- CrNa3Cl6(01-12) surface [R-3c]: ML-r2SCAN adsorption energy of NH3 by r2SCAN -0.99 eV
- RuHf/a-SiO2 interface: ML-r2SCAN (remark: a learned potential made the glass; this method failed a lab check) effective work function 3.82 eV
- MgSiAs2 [I-42d]: ML-r2SCAN+rVV10, quasi-harmonic to first order mean linear thermal expansion at 300 K by r2SCAN 4.6 10⁻⁶/K
- LiMg2AlS4 [I-4]: ML-r2SCAN+rVV10 shear modulus 22.3 GPa
- Na3Si3GeSbRh8 [P4/mmm]: ML-r2SCAN+rVV10 predicted band gap 0.00 eV
- Pnma GeSe(001) on Fm-3m Ba2MgWO6(110): ML-r2SCAN+rVV10 (remark: this method failed a lab check) work of separation 0.60 J/m²
- Mg3Sr/a-Al2O3 interface, interfacial oxygen 7 nm⁻²: ML-r2SCAN (remark: a learned potential made the glass) unrelaxed work of separation 2.56 J/m²
- TiHgCu2Te4 [P-42m]: ML-r2SCAN+rVV10 mean lattice thermal conductivity with one isotope of each element at 300 K by the Boltzmann equation in r2SCAN 1.54 W/(m K)
- Al(001) on VB(101): ML-r2SCAN+rVV10 (remark: this method failed a lab check) work of separation 3.38 J/m²
- glassy Se53As36Sb11: ML-r2SCAN+D3 (remark: a learned potential made the glass) formation energy -0.04 eV/atom
- IrSn5La8 [I-4]: ML-r2SCAN bulk modulus 50.5 GPa
- amorphous Zr83Bi17 oxide: ML-r2SCAN+rVV10 (remark: a learned potential made the glass) density 6.12 g/cm³
- GaSmSrO4 [P212121]: ML-r2SCAN static dielectric constant 15.2
- PtGe3(010) surface [Cmcm]: an ML model of the study of adsorption in HSE06 (starting from r2SCAN's structures) adsorption energy of H by HSE06 -0.10 eV
- Ga3In4AgBa2 [P-4m2]: ML-r2SCAN plasma frequency 3.88 eV
- glassy In2O3-WO3-P2O5 (molar ratio 31.2:58.2:10.6): ML-r2SCAN+rVV10 (remark: a learned potential made the glass) formation energy -2.14 eV/atom